At the ML-PBEsol+U level, Sn3O4 in Cmmm, #65 shows a static εr of 13.1.

According to ML-DFT (r2SCAN), HgZr2O5 in Cmcm, #63 has a static εr of 16.6.

According to ML-r2SCAN+U and HSE06, CaVSc4O11 in Pna21, #33 has a static εr of 20.0.

According to ML-DFT (r2SCAN), ScGe2Bi3SO13 in P63, #173 has a static εr of 22.4.